CuNb₂O₆ (space group I222, #23), Nb_{Cu} defect, in the growth that favours it most
functional: ML-r2SCAN with HSE06 band edges
remark: further charges may be stable
midgap formation energy: -0.05 eV

NiPb₄S₄ (space group P4̄3m, #215)
functional: ML-hybrid DFT (HSE06)
predicted bandgap energy: 0.93 eV